Surrogate-model predictions

orthorhombic SrSn(010) on a hexagonal TiB₂(101̄2) substrate by surrogate r2SCAN+rVV10 → work of interfacial separation 1.64 J/m²
WC-type ZrTe(101̄1) on a cubic GaSb(110) substrate by surrogate r2SCAN+rVV10 (remark: this method failed a lab check: work of separation) → work of interfacial separation 1.56 J/m²
orthorhombic ZrGe₂(010) on an orthorhombic PdS₂(001) substrate by surrogate r2SCAN+rVV10 (remark: this method failed a lab check: work of separation) → work of interfacial separation 1.67 J/m²
tetragonal Ni₂B(110) on a trigonal CaMg₂Bi₂(0001) substrate by surrogate r2SCAN+rVV10 (remark: this method failed a lab check: work of separation) → work of interfacial separation 2.59 J/m²